# Estimates from a network trained on simulations for known or invented materials

Calculations on triclinic HgY4O6F2 [#2] with ML-DFT (r2SCAN) yield an atomisation energy per atom of 6.2 eV per atom. Calculations on tetragonal K4Li4Y2As2O13 [#123] with ML-DFT (r2SCAN) yield an atomisation energy per atom of 4.6 eV per atom. Calculations on Mo2CrCo9 [P4/mmm] with ML-DFT (r2SCAN) yield an atomisation energy per atom of 4.6 eV per atom. Calculations on HfNb5Ga2 [P-4m2] with ML-DFT (r2SCAN) yield an atomisation energy per atom of 5.8 eV per atom. Calculations on trigonal SrZnSiS4 [#144] with ML-r2SCAN+rVV10 yield an atomisation energy per atom of 4.3 eV per atom. With ML-DFT (r2SCAN), we obtain for cubic AuIrZnGa [#216] an atomisation energy per atom of 3.9 eV per atom. Calculations on hexagonal InMoSe2 [#194] with ML-r2SCAN+rVV10 yield an atomisation energy per atom of 4.0 eV per atom. Calculations on cubic Ta2PtCu [#225] with ML-DFT (r2SCAN) yield an atomisation energy per atom of 6.6 eV per atom. Calculations on orthorhombic Zr5Sb3 [#62] with ML-DFT (r2SCAN) yield an atomisation energy per atom of 5.3 eV per atom. Calculations on tetragonal Y2TaN3 [#139] with ML-DFT (r2SCAN) yield an atomisation energy per atom of 6.8 eV per atom. Calculations on Ni2NbAl [I4/mmm] with ML-DFT (r2SCAN) yield an atomisation energy per atom of 5.2 eV per atom. Calculations on Sr3HfSe5 [Pnma] with ML-DFT (r2SCAN) yield an atomisation energy per atom of 4.8 eV per atom. With ML-DFT (r2SCAN), we obtain for Ba2Ni16Zn [R3m] an atomisation energy per atom of 4.2 eV per atom. Calculations on orthorhombic CaGa4 [#63] with ML-DFT (r2SCAN) yield an atomisation energy per atom of 3.1 eV per atom. Calculations on tetragonal Na2PtBrF5 [#107] with ML-r2SCAN+rVV10 yield an atomisation energy per atom of 3.6 eV per atom. Calculations on Ca30CdZnSe31 [P4mm] with ML-r2SCAN+rVV10 yield an atomisation energy per atom of 4.6 eV per atom. Calculations on Ba2Cr2OSe2F2 [I4/mmm] with ML-DFT (r2SCAN) yield an atomisation energy per atom of 4.8 eV per atom. Calculations on trigonal LiScTeSe [#156] with ML-r2SCAN+rVV10 yield an atomisation energy per atom of 4.3 eV per atom. With ML-DFT (r2SCAN), we obtain for hexagonal Hf3TiTe5 [#193] an atomisation energy per atom of 4.7 eV per atom. With ML-DFT (r2SCAN), we obtain for tetragonal Sr2Mg5Sn [#107] an atomisation energy per atom of 2.1 eV per atom. Calculations on triclinic Ga6Bi10I8Cl7O16F [#2] with ML-r2SCAN+rVV10 yield an atomisation energy per atom of 3.7 eV per atom. Calculations on triclinic Cu3MoO3 [#2] with ML-DFT (r2SCAN) yield an atomisation energy per atom of 4.8 eV per atom. With ML-DFT (r2SCAN), we obtain for orthorhombic CoAlB [#62] an atomisation energy per atom of 5.1 eV per atom. Calculations on Ta3Pt2N [P4132] with ML-DFT (r2SCAN) yield an atomisation energy per atom of 7.6 eV per atom. With ML-DFT (r2SCAN), we obtain for monoclinic CaMnHf2Se6 [#5] an atomisation energy per atom of 4.9 eV per atom. Calculations on monoclinic K2VBiS5 [#11] with ML-r2SCAN+rVV10 yield an atomisation energy per atom of 3.8 eV per atom. Calculations on rhombohedral Ca7Ti12Au3C8 [#166] with ML-DFT (r2SCAN) yield an atomisation energy per atom of 5.4 eV per atom. With ML-r2SCAN+rVV10, we obtain for orthorhombic Tl3BrCl2 [#71] an atomisation energy per atom of 2.9 eV per atom. With ML-DFT (r2SCAN), we obtain for orthorhombic Y3Pt7Al2 [#65] an atomisation energy per atom of 6.2 eV per atom. With ML-DFT (r2SCAN), we obtain for YSc2MgAg4 [R-3m] an atomisation energy per atom of 3.4 eV per atom. Calculations on triclinic C14H17Nb3O5 [#2] with ML-r2SCAN+rVV10 yield an atomisation energy per atom of 5.2 eV per atom. With ML-DFT (r2SCAN), we obtain for hexagonal CsAgSe [#194] an atomisation energy per atom of 2.8 eV per atom.